Learned estimates of DFT results for known or invented materials (not first-principles results)

Calculations on Fr₅HF₄ (space group I4/m) with ML-r²SCAN and r²SCAN+rVV10 yield an electronic dielectric constant of 2.60.